Machine-learning estimates, not calculations

We ran surrogate HSE06 hybrid DFT on the Be-C pair (Be_Al–C_O) in θ-Al2O3 in C2/m and found that its binding energy (positive if they attract) (between neutral defects) is 2.13 eV. When the C-P pair (C_O–P_In) in bixbyite In2O3 is calculated with ML-HSE06 hybrid DFT (remark: shallow levels aren't counted), the transition level above valence band (+4/+2) is 1.87 eV. When Zn on In's site next to interstitial N in zinc-blende InP in F-43m is calculated with surrogate HSE06 hybrid DFT (remark: shallow levels aren't counted), the transition level above valence band (0/-1) is 1.04 eV. When an interstitial Cu atom next to an interstitial vanadium atom in Si-I is calculated with ML-estimated HSE06 hybrid DFT, the binding energy (positive if they attract) (Cu_i(0) + vanadium_i(0) → Cu_i–vanadium_i(0)) is 0.93 eV. We ran ML-predicted HSE06 hybrid DFT on the F-Cr pair (F_Si–Cr_i) in 4H-SiC and found that its binding energy (positive if they attract) (F_Si(0) + Cr_i(+1) → F_Si–Cr_i(+1)) is 2.84 eV. We ran ML-predicted HSE06 hybrid DFT on the W-Mn pair (W_Zr–Mn_i) in monoclinic ZrO2 and found that its binding energy (positive if they attract) (W_Zr(+2) + Mn_i(+3) → W_Zr–Mn_i(+5)) is -0.8 eV. We ran ML-estimated HSE06 hybrid DFT on the O-Cr pair (O_S–Cr_i) in tungstenite (WS2) in P6_3/mmc and found that its binding energy (positive if they attract) (O_S(0) + Cr_i(+2) → O_S–Cr_i(+2)) is 0.05 eV. We ran ML-HSE06 hybrid DFT on the Sc-Zr pair (Sc_Si–Zr_Si) in alpha-quartz SiO2 and found that its binding energy (positive if they attract) (Fermi level at mid-gap) is -0.18 eV. When Mo hopping between interstitial positions in cubic Cd1 Te1 in F-43m (zinc-blende, +1 charge state) is calculated with ML-predicted HSE06 hybrid DFT, the migration barrier is 0.88 eV. We ran estimated HSE06 hybrid DFT on the vacancy-N pair (V_Hf–N_i) in monoclinic HfO2 in P2_1/c and found that its binding energy (positive if they attract) (v_Hf(-2) + N_i(+1) → v_Hf–N_i(-1)) is 4.72 eV. We ran ML-r2SCAN meta-GGA on Br hopping between interstitial positions in cubic Ga1 P1 in F-43m (zinc-blende, +1 charge state) and found that its migration barrier is 1.2 eV. When the F-Li pair (F_i–Li_i) in cubic Mg1 O1 in Fm-3m is calculated with surrogate HSE06 hybrid DFT (remark: shallow levels aren't counted), the transition level below conduction band (+1/0) is 5.81 eV. We ran ML-HSE06 hybrid DFT on the Ga-Sr pair (Ga_Sn–Sr_Sn) in rutile SnO2 and found that its binding energy (positive if they attract) (Ga_Sn(-1) + Sr_Sn(0) → Ga_Sn–Sr_Sn(-1)) is 0.94 eV. When migration of the Cr_Pt–V_Pt pair in cubic Pt in Fm-3m (fcc) is calculated with ML-r2SCAN meta-GGA, the migration barrier is 1.25 eV. When migration of the Hf_C–V_C pair in cubic C in Fd-3m (diamond-cubic, +1 charge state) is calculated with surrogate HSE06 hybrid DFT, the migration barrier is 9.6 eV. When the Ba-vacancy pair (Ba_Si–V_Hf) in zircon-type HfSiO4 is calculated with ML-predicted HSE06 hybrid DFT, the binding energy (positive if they attract) (Ba_Si(0) + v_Hf(-2) → Ba_Si–v_Hf(-2)) is 3.99 eV. When the Cd-Ta pair (Cd_Ga–Ta_Ga) in CuAu-I ordered InGaAs2 (ordered alloy structure) is calculated with estimated HSE06 hybrid DFT (remark: shallow levels aren't counted), the transition level above valence band (+1/0) is 0.63 eV. When the Ge-Mn pair (Ge_Ga–Mn_Ga) in wurtzite GaN in P6_3mc is calculated with ML-predicted HSE06 hybrid DFT (remark: shallow levels aren't counted), the transition level above valence band (+2/+1) is 0.41 eV. When Br on Ge's site next to interstitial F in diamond-cubic Ge in Fd-3m is calculated with ML-HSE06 hybrid DFT (remark: shallow levels aren't counted), the transition level above valence band (+2/0) is 0.57 eV. When the Fe-H pair (Fe_Al–H_i) in wurtzite AlN in P6_3mc is calculated with ML-predicted HSE06 hybrid DFT (remark: shallow levels aren't counted), the transition level above valence band (-1/-2) is 4.19 eV. We ran ML-r2SCAN meta-GGA on Co hopping between interstitial positions in cubic Ca1 F2 in Fm-3m (fluorite-type, neutral) and found that its migration barrier is 1.3 eV. We ran estimated r2SCAN meta-GGA on migration of the Sn_Si–V_Si pair in cubic Co1 Si2 in Fm-3m (fluorite-type) and found that its migration barrier is 2.12 eV. When the B-Ni pair (B_Sc–Ni_i) in C-type Sc2O3 is calculated with ML-predicted HSE06 hybrid DFT (remark: shallow levels aren't counted), the transition level above valence band (+3/+2) is 1.04 eV. We ran ML-HSE06 hybrid DFT on the Mg-Zn pair (Mg_Hf–Zn_Hf) in monoclinic Hf1 O4 Zr1 in Pc (ordered alloy structure) (remark: shallow levels aren't counted) and found that its transition level above valence band (+1/0) is 0.6 eV.